Surrogate-model predictions

At the surrogate r2SCAN+rVV10 level, Cmcm CaAg(001) on Fd-3m Si(111) (remark: this method failed a lab check: work of separation) shows a work of separation W_sep of 2.4 J/m^2.
According to surrogate r2SCAN+rVV10, the cubic YB6(110)/rhombohedral MnTiO3(01-12) interface (remark: this method failed a lab check: work of separation) has a work of separation W_sep of 2.08 J/m^2.
According to surrogate r2SCAN+rVV10, the tetragonal Mn2Au(110)/C40 TaGe2(10-11) interface has a work of separation W_sep of 2.45 J/m^2.
According to surrogate r2SCAN+rVV10, Fm-3m TaC(100) on F-43m ZrCoBi(100) (remark: this method failed a lab check: work of separation) has a work of separation W_sep of 2.2 J/m^2.
At the surrogate r2SCAN+rVV10 level, the HfO2(001) (Pbca)/monoclinic BiVO4(010) interface shows a work of separation W_sep of 2.17 J/m^2.
According to surrogate r2SCAN+rVV10, the perovskite NdGaO3(100)/HfO2(010) (Pbca) interface has a work of separation W_sep of 2.63 J/m^2.
According to surrogate r2SCAN+rVV10, P21/m TaSe3(001) on Pnma SrY2O4(001) (remark: this method failed a lab check: work of separation) has a work of separation W_sep of 1.09 J/m^2.
At the surrogate r2SCAN+rVV10 level, the hexagonal NiSb(10-10)/D88 Ti5Si3(10-10) interface shows a work of separation W_sep of 2.83 J/m^2.
At the surrogate r2SCAN+rVV10 level, the L12 ThRh3(100)/B2 TiRe(100) interface shows a work of separation W_sep of 5.93 J/m^2.
At the surrogate r2SCAN+rVV10 level, the perovskite YScO3(001)/trigonal Si3N4(10-10) interface shows a work of separation W_sep of 3.08 J/m^2.
According to surrogate r2SCAN+rVV10, P4/nmm PaAs2(001) on Fdd2 Y3Ge5(011) has a work of separation W_sep of 1.29 J/m^2.
According to surrogate r2SCAN+rVV10, the orthorhombic V6Si5(011)/orthorhombic YGe(010) interface has a work of separation W_sep of 2.47 J/m^2.
According to surrogate r2SCAN+rVV10, P-6m2 GaSe(0001) on P42/mnm SnO2(100) has a work of separation W_sep of 0.33 J/m^2.
At the surrogate r2SCAN+rVV10 level, the tetragonal MnPd(001)/L12 ScRh3(110) interface shows a work of separation W_sep of 4.66 J/m^2.
At the surrogate r2SCAN+rVV10 level, the AlB2-type YbSi2(10-11)/monoclinic TaON(100) interface (remark: this method failed a lab check: work of separation) shows a work of separation W_sep of 1.32 J/m^2.
According to surrogate r2SCAN+rVV10, the orthorhombic Cu2GeTe3(010)/2H-AgAlO2(10-10) interface (remark: this method failed a lab check: work of separation) has a work of separation W_sep of 0.47 J/m^2.